Approximate values from a learned model (not simulated directly):

[ML-r2SCANh] Ag₇ZnAl₇MgSe₁₆ [R3, no. 146]: static relative permittivity = 8.2
[ML-r2SCAN+U, with HSE06's ε∞] Ti₂YLaO₆ [Pmc2₁, no. 26]: static relative permittivity = 21.5
[ML-r²SCAN] Pd₂NbO₈Se₂Mn [P2₁, no. 4]: static relative permittivity = 13.9
[ML-r²SCAN] TiCa₂OF₆ [Cc, no. 9]: static relative permittivity = 9.8
[ML-r2SCAN+rVV10] SrEr2S4 [Pnma]: static relative permittivity = 14.6
[ML-r2SCAN and HSE06] Ir₄Ca₇O₁₉ [P1̄, no. 2]: static relative permittivity = 23.0
[ML-r2SCAN+rVV10] BaSnHgTe3 [P21/c]: static relative permittivity = 26.0
[ML-r2SCAN and HSE06] HgAgLaCaO₄ [P2/c, no. 13]: static relative permittivity = 10.0
[ML-r2SCAN+U and HSE06] nickel metasilicate [C2/c, no. 15]: static relative permittivity = 7.0
[ML-PBE0] HfIn₂O₅ [Cmcm, no. 63]: static relative permittivity = 11.7
[ML-r2SCAN+U, with HSE06's ε∞] FeVMoO7 [P-1]: static relative permittivity = 11.3
[ML-r2SCAN and r2SCAN+rVV10] C₅H₈N₂O₄S [P2₁/c, no. 14]: static relative permittivity = 4.12
[ML-r2SCAN, with HSE06's ε∞] RbCsTeF₆ [P3, no. 143]: static relative permittivity = 7.4
[ML-r²SCAN] cubic zinc peroxide: static relative permittivity = 10.1
[ML-r²SCAN] Au₃Er₂TlS₅ [Cmcm, no. 63]: static relative permittivity = 18.9
[ML-r2SCAN+rVV10] Ba5Sc5Sb2As3O25 [Fdd2]: static relative permittivity = 16.0